Surrogate-model predictions

We ran surrogate r2SCAN+rVV10 on a cubic ZrMo2 (110)/cubic Pd16S7 (110) junction and found that its work of interfacial separation is 4.49 J m-2.
When Cmme Pb2OClF(001) on P21/c TlAsS2(001) is calculated with surrogate r2SCAN+rVV10, the work of interfacial separation is 0.28 J m-2.
When a tetragonal TaO2 (100)/orthorhombic BiTi8O7 (010) junction is calculated with surrogate r2SCAN+rVV10, the work of interfacial separation is 1.63 J m-2.
We ran surrogate r2SCAN+rVV10 on a rhombohedral GeTe (11-20)/SiC (100) (F-43m) junction and found that its work of interfacial separation is 3 J m-2.
When a hexagonal PtSb (10-10)/perovskite GdScO3 (100) junction is calculated with surrogate r2SCAN+rVV10 (remark: this method failed a lab check: work of separation), the work of interfacial separation is 0.69 J m-2.
When a rhombohedral Sr2NBr (10-14)/rhombohedral BaTiO3 (11-20) junction is calculated with surrogate r2SCAN+rVV10, the work of interfacial separation is 0.77 J m-2.
When AgMg (110) in contact with corundum-type In2O3 (01−12) is calculated with surrogate r2SCAN+rVV10 (remark: this method failed a lab check: a work of adhesion's change between two substrates), the work of separation (WoS) is 1.83 J m-2.
We ran surrogate r2SCAN+rVV10 on a rhombohedral ZnGeO3 (0001)/cubic CuI (111)A junction and found that its work of interfacial separation is 0.6 J m-2.
We ran surrogate r2SCAN+rVV10 on P42/mnm MoO2(100) on Cmcm TiSi2(010) and found that its work of interfacial separation is 2.21 J m-2.
When a hexagonal MoN (10-11)/tetragonal Pt3Ge (112) junction is calculated with surrogate r2SCAN+rVV10, the work of interfacial separation is 3.23 J m-2.
When a spinel ZnRh2O4 (110)/cubic TiPtSn (110) junction is calculated with surrogate r2SCAN+rVV10, the work of interfacial separation is 3.97 J m-2.
When La(111) on LiYF4(101) (scheelite structure) is calculated with surrogate r2SCAN+rVV10 (remark: this method failed a lab check: a work of adhesion's change between two substrates), the work of separation (WoS) is 0.68 J m-2.
We ran surrogate r2SCAN+rVV10 on a fcc Ag (100)/columbite MgNb2O6 (100) junction (remark: this method failed a lab check: work of separation) and found that its work of interfacial separation is 0.78 J m-2.
We ran surrogate r2SCAN+rVV10 on a tetragonal YB4 (110)/cubic LaH2 (111) junction and found that its work of interfacial separation is 3.15 J m-2.
When Cu3Au(111) on PdCoO2(01−11) (delafossite structure) is calculated with surrogate r2SCAN+rVV10 (remark: this method has passed no lab check, and failed one on pairs that react), the work of separation (WoS) is 2.03 J m-2.
When Fddd Sc2S3(001) on P-4m2 CdZnTe2(112) [zincblende (110)] is calculated with surrogate r2SCAN+rVV10, the work of interfacial separation is 0.42 J m-2.